Surrogate-model predictions

Formula, Functional, Remark, Ideal work of separation [J m⁻²]
I4/mmm TiGa3(101) on Fm-3m Cu(111), ML-r2SCAN+rVV10, -, 2.9
Zr5Al3C(0001)/Sb(0001) junction, ML-r2SCAN+rVV10, -, 1.8
Im-3m Nb(110) on I4/mmm Na2HgO2(001), ML-r2SCAN+rVV10, this method failed a lab check: work of separation, 4
SrSn2As2(0001)/GeSe(001) junction, ML-r2SCAN+rVV10, this method failed a lab check: work of separation, 0.4
CsAgO(100)/LuVO4(110) junction, ML-r2SCAN+rVV10, -, 0.7
Sc3InN(110)/AlSb(110) junction, ML-r2SCAN+rVV10, this method failed a lab check: work of separation, 2.2
LiCoO2(0001)/Ag2SO4(001) junction, ML-r2SCAN+rVV10, -, 0.9
Pmmn RuB2(110) on P63/mmc Mg(10-11), ML-r2SCAN+rVV10, -, 2.6